In place of calculations or measurements, all entries below give a machine-learned model's estimate of what the named method would yield. Some random noise has been added.

The estimated r2SCAN data give the interfacial work of separation for the Mo(110)/rock salt-type KCl(001) stack with an amount of C equivalent to 0.68 ML between the layers (remark: not checked against measurements) as 0.12 J/m2.
Estimated r2SCAN | Pd(111) on HfO2(110) (polar orthorhombic hafnia structure) with 0.27 ML of H between them (remark: not checked against measurements) | relaxed work of separation (cost per unit area of detaching the film, with the impurity on the more favourable face) | about 1.2 J/m2
Property: work of separation; system: a layer of Pb(111) on a substrate of RuB2(110) (ruthenium diboride structure) with 10.0 atoms of B per square nanometre sandwiched between them (remark: not checked against measurements); estimated r2SCAN value: 0.7 J/m².
The entry for a film of Nb(110) on B-type pentoxide-type Nb2O5(111) with C impurities at 7.9e14 cm⁻² at the interface (remark: not checked against measurements) records the estimated r2SCAN relaxed adhesion energy (work per area to split the interface, minimized over which surface keeps the impurity) as 1.7 J/m2.
The value we adopt for the estimated r2SCAN+rVV10 relaxed adhesion energy (work per area to split the interface, minimized over which surface keeps the impurity) of an interface holding N at 9.9 atoms per nm² between Sr(001) and Ti-ended TiB2(0001) (aluminium diboride structure) (remark: this method has passed no lab check, and failed one on pairs that react) is 2.44 J/m2.
The estimated r2SCAN functional places the work of separation (relaxed separated slabs minus the joined interface, per unit area, with the impurity on its preferred side) for an interface holding 1.1e15 Cl atoms per square centimetre between Cu(111) and LiTaO3(10-10) (lithium niobate structure) (remark: not checked against measurements) at 0.1 J/m².
We report the estimated r2SCAN+rVV10 relaxed separation work (lower of the values for leaving the impurity on the film or on the substrate) for the Co(0001)/Ta-ended tungsten carbide-type TaN(10-11) interface with 5.1 Al atoms per square nanometre (remark: this method has passed no lab check, and failed one on pairs that react) as 3.63 J/m².
Question: For Cu(111) in contact with baddeleyite-type HfO2(-111) across an interface containing an amount of Cl equivalent to 0.44 ML (remark: not checked against measurements), what is the work of separation (relaxed separated slabs minus the joined interface, per unit area, with the impurity on its preferred side) in estimated r2SCAN? Answer: 0.2 J/m².
Entry for an interface holding an amount of Mn equivalent to 0.17 ML between TiN(001) and CaF2(110) (fluorite structure) (remark: this method failed a lab check: a work of adhesion's change between two substrates): estimated r2SCAN+rVV10 relaxed separation work = 0.9 J/m2.
For the relaxed work of separation of the W(110)/ScB2(10-11) (aluminium diboride structure) interface after the addition of a sheet density of 7.2e14 Cr atoms per cm² (remark: this method has passed no lab check, and failed one on pairs that react), estimated r2SCAN+rVV10 yields about 4.0 J/m2.
Estimated r2SCAN | an overlayer of Cu(001) on TaSi2(0001) (C40 structure) with N impurities at 1.3e15 cm⁻² at the buried interface (remark: not checked against measurements) | relaxed work of separation (cost per unit area of detaching the film, with the impurity on the more favourable face) | about 1.4 J/m2
The estimated r2SCAN prediction for the film-substrate work of separation (including relaxation, with the impurity remaining on the surface where it is more stable) of an overlayer of Ag(111) on RuO2(110) (rutile structure) with 5.1 Cl atoms per square nanometre at the buried interface (remark: not checked against measurements) is 0.4 J/m2.
Note that the estimated r2SCAN+rVV10 separation energy per unit area (after relaxation, impurity kept on the side that minimizes the energy) for the TiN(001)/Ta-ended Ta2AlC(0001) (211 MAX structure) interface with 9.2e14 atoms/cm² of C (remark: this method has passed no lab check, and failed one on pairs that react) is 1.96 J/m2.
Within the estimated r2SCAN approximation, the film-substrate work of separation (including relaxation, with the impurity remaining on the surface where it is more stable) for an interface holding Cl at an areal density of 5.1 nm^-2 between Rh(111) and In2O3(0001) (corundum structure) (remark: not checked against measurements) takes the value about 0.1 J/m².
Method: estimated r2SCAN; property: relaxed film-substrate work of separation; structure: the Sb(0001)-on-ZrO2-ended cubic perovskite-type BaZrO3(001) interface carrying O impurities at 2.4e14 cm⁻² (remark: not checked against measurements); value: 0.5 J/m2.
In estimated r2SCAN+rVV10, the relaxed interfacial work of separation associated with the Ag(111)/wolframite-type InTaO4(010) boundary decorated with 1/3 ML of O (remark: this method failed a lab check: a work of adhesion's change between two substrates) is 1.3 J/m².
